Machine-learning estimates for known or invented materials

[ML-r2SCAN] La2Te4O11 (No. 15): ε_ionic = 16.0
[ML-r2SCAN] Mo4ZnAlC2 (No. 187): imaginary dielectric function ε2 (interband only) at 2 eV = 14.7
[ML-r²SCAN+U] NASICON-type SrMo2(PO4)3: spin polarization of the current = 100 %
[ML-r2SCAN] La3Cu2Ge3 (No. 63): Re(ε) at 633 nm = 5.5
[ML-r²SCAN shifted to the HSE06 gap] BaBi2F8 (P-1): direct optical absorption onset E_onset at 1 μm⁻¹ = 6.31 eV
[ML-r²SCAN+rVV10] Sr(111) on Y2Si2O7(110) (thortveitite structure): interfacial distance = 2.16 Å
[ML-r²SCAN+U] PuS2O9 (No. 2): net spin moment = 0.161 μB per atom
[ML-r2SCAN] PdIrIn2 (Fm-3m): √⟨v_F²⟩ = 7.9 ×10⁵ m/s
[ML-r2SCAN] V3Rh (Fm-3m): E_coh = 5.14 eV per atom
[ML-r²SCAN+rVV10 with HSE06 band edges] Sn4Se9 (No. 189), nitrogen-on-selenium substitution, at the allowed chemical potentials that minimize its formation energy (remark: further charges may be stable): defect formation energy at the valence band maximum (q = +1) = 3.05 eV
[ML-r2SCAN] NiZn2 (No. 123): intensity reflection coefficient at 650 nm = 59.2 %
[ML-r2SCAN] OsCd2 (No. 123): θ_Debye = 238 K
[ML-r2SCAN] Tm3Zr2Ta4Al2Ge (No. 156): total DOS at the Fermi energy = 0.74 per eV per atom
[ML-r²SCAN+rVV10 with HSE06 band edges] tetragonal Cu2HgSiTe4(001) deposited on tetragonal ScPO4(110): conduction-band offset (Cu2HgSiTe4 minus ScPO4) = -1.17 eV
[ML-r2SCAN] Zn3Ir2AuO3 (P-62m): intensity reflection coefficient at 450 nm = 34.7 %
[ML-r²SCAN+U] V2Si2O7 (No. 12): predicted smallest direct gap = 1.70 eV
[ML-r²SCAN+rVV10 and r²SCAN] (NO2)BiF6 (No. 148): electron effective mass including polaronic renormalisation = 14.0 m_0
[ML-r2SCAN] ZnFe2Ti5 (No. 2): Young's modulus = 142 GPa
[ML-r2SCAN] TaNb4B6 (Cmmm): hyperbolic window width = 0.000 eV
[ML-r²SCAN+U+rVV10] Ni2(SeO3)(SeO4) (Cm): T_ord (mean field) = 44 K
[ML-r2SCAN] langasite-type BTGS, for T = 300 K: median speed of heat-carrying phonons = 2.58 km/s
[ML-r2SCAN] Ti3Co8C (Cmmm): elastic constant C12 = 139 GPa
[ML-r²SCAN + spin-orbit coupling] Rb3Ta2SbS11 (No. 9): spin-splitting energy ΔE (VB) = 3.81 meV
[ML-r2SCAN] TaNb12Sn3 (No. 47): solar absorptance αs (opaque) = 36.6 %